Estimates for ideal, clean interfaces

estimated r2SCAN+rVV10 predicts that PdCoO2(0001) (R-3m) on a CaAgAs(0001) (P-62m) substrate (remark: this method failed a lab check: work of separation) has a work of separation (WoS) of 2.69 J m⁻².
estimated r2SCAN+rVV10 gives V2C(111) (Pbcn) on a TiB(001) (Pnma) substrate a work of separation (WoS) of 5.45 J m⁻².
estimated r2SCAN+rVV10 predicts that Nb3Se4(10-10) (P63/m) on a CoGa(110) (Pm-3m) substrate has a work of separation (WoS) of 1.54 J m⁻².
estimated r2SCAN+rVV10 gives ZnS(111)A (F-43m) on a GaO2H(100) (Pnma) substrate a work of separation (WoS) of 0.38 J m⁻².
estimated r2SCAN+rVV10 gives P63/mcm Sc5Ge3(0001) on Fm-3m PtSn2(111) a work of separation (WoS) of 2.43 J m⁻².
estimated r2SCAN+rVV10 gives ScPt(110) (Pm-3m) on a Li2AgSb(110) (F-43m) substrate (remark: this method failed a lab check: work of separation) a work of separation (WoS) of 1.78 J m⁻².
estimated r2SCAN+rVV10 gives Be(0001) on LaInO3(010) (orthorhombic perovskite structure) (remark: this method failed a lab check: a work of adhesion's change between two substrates) an interfacial cleavage energy of 2.23 J m⁻².
estimated r2SCAN+rVV10 predicts that SrAg5(10-10) (P6/mmm) on a LiGa(110) (Fd-3m) substrate has a work of separation (WoS) of 1.47 J m⁻².